These calculated values have been blurred a little, so none is exact.

Approximate DFT-r2SCAN predicts the bulk-to-interface segregation energy ΔE_seg (GaAs bulk reference) for substitutional N on the As site at the In₀.₂₅Ga₀.₇₅As/GaAs(001) interface (areal density 1.56 × 10¹⁴ cm⁻²) to be about -0.11 eV.
If you need the bulk-to-interface segregation energy ΔE_seg (InP bulk reference) for substitutional Al on the Ga or In site at the In₀.₅Ga₀.₅As/InP(001) heterointerface (areal density 1.43 × 10¹⁴ cm⁻²), approximate DFT-r2SCAN gives about -0.14 eV.
Going by approximate DFT-HSE06, the bulk-to-interface segregation energy ΔE_seg (In₀.₂₅Ga₀.₇₅N bulk reference) for substitutional Cd on the Ga or In site at the In₀.₂₅Ga₀.₇₅N/GaN(0001) heterointerface (areal density 2.85 × 10¹⁴ cm⁻²) (remark: a nearly equal site gives another shift) should be 0.01 eV.
Entry for Mg in place of Al or Ga at the interface of AlAs on GaAs(001) (1.56×10¹⁴ per cm²): approximate DFT-HSE06 bulk-to-interface segregation energy ΔE_seg (GaAs bulk reference) = about 0.07 eV.
The segregation energy relative to bulk germanium that approximate DFT-r2SCAN assigns to the Si₀.₅Ge₀.₅/Ge(001) interface containing Cu interstitials (areal density 0.78 × 10¹⁴ cm⁻²) (remark: another sort of site lies lower; the alloy is an ordered stand-in) is -0.30 eV.
Question: For Si in place of Ge at the interface of GaAs on Ge(001) (1.55×10¹⁴ per cm²), what is the segregation energy relative to bulk germanium in approximate DFT-r2SCAN? Answer: -0.08 eV.
For Ga incorporated on Ge or Si sites at the boundary between the Si₀.₇₅Ge₀.₂₅ layer and the underlying Si(110) (areal density 0.6 × 10¹⁴ cm⁻²) (remark: the alloy is an ordered stand-in), we find the approximate DFT-r2SCAN segregation energy relative to bulk silicon to be -0.1 eV.
For the segregation energy relative to bulk silicon of Bi incorporated on Ge or Si sites at the boundary between the Si₀.₅Ge₀.₅ layer and the underlying Si(111) (areal density 0.65 × 10¹⁴ cm⁻²) (remark: the alloy is an ordered stand-in), approximate DFT-r2SCAN yields 0.03 eV.
Question: For substitutional B on the Al or In site at the In₀.₅Al₀.₅As/InP(001) heterointerface (areal density 0.72 × 10¹⁴ cm⁻²), what is the bulk-to-interface segregation energy ΔE_seg (In₀.₅Al₀.₅As bulk reference) in approximate DFT-r2SCAN? Answer: about -0.34 eV.
Note on substitutional Sb on the As site at the In₀.₅Al₀.₅As/In₀.₅Ga₀.₅As(001) interface (areal density 0.72 × 10¹⁴ cm⁻²): bulk-to-interface segregation energy ΔE_seg (In₀.₅Al₀.₅As bulk reference) with approximate DFT-r2SCAN is about -0.1 eV.
When Na as an interstitial at the interface of Ge on Si(111) (1.95×10¹⁴ per cm²) is treated with approximate DFT-r2SCAN, the segregation energy relative to bulk silicon is -0.2 eV.
For reference, the approximate DFT-HSE06 bulk-to-interface segregation energy ΔE_seg (In₀.₅Ga₀.₅As bulk reference) for substitutional O on the As or P site at the In₀.₅Ga₀.₅As/InP(001) heterointerface (areal density 1.43 × 10¹⁴ cm⁻²) is -0.25 eV.
The approximate DFT-r2SCAN number for the segregation energy relative to bulk silicon of the Si₀.₅Ge₀.₅/Si(001) interface containing Na interstitials (areal density 0.84 × 10¹⁴ cm⁻²) (remark: the alloy is an ordered stand-in) is -0.24 eV.
With the approximate DFT-HSE06 functional, the segregation energy relative to bulk silicon for Ge on (001) Si with Mg substitution for either Ge or Si at the interface (areal density 1.69 × 10¹⁴ cm⁻²) works out to about -0.99 eV.
What does approximate DFT-r2SCAN give for the segregation energy relative to bulk silicon of Ge on (001) Si with Sn substitution for either Ge or Si at the interface (areal density 1.69 × 10¹⁴ cm⁻²)? about -0.1 eV.
Approximate DFT-r2SCAN bulk-to-interface segregation energy ΔE_seg (Si₀.₅Ge₀.₅ bulk reference) for the Si₀.₅Ge₀.₅/Ge(001) interface containing Cl interstitials (areal density 0.78 × 10¹⁴ cm⁻²) (remark: the alloy is an ordered stand-in): 0.13 eV.
